# ML estimates for known or invented materials (not simulated directly)

According to ML-r2SCAN with HSE06 band edges, the NbNi3/α-Ga2O3 (11-20) contact (remark: this method failed a lab check) has an n-type barrier height of 0.70 eV.

At the ML-r2SCAN+rVV10 level, monoclinic AgIn2NaGe2Te8 [P21/m, #11] (remark: without LO-TO splitting) shows an ω_max(Γ) of 237 cm⁻¹.

According to ML-hybrid DFT (HSE06), TiVO4 [I41/a] has an electronic contribution to the dielectric constant of 6.23.

At the ML-DFT (r2SCAN) level, the (221) tetragonal SnIn2La surface [P4/mmm, #123] shows a vacuum work function of 3.58 eV.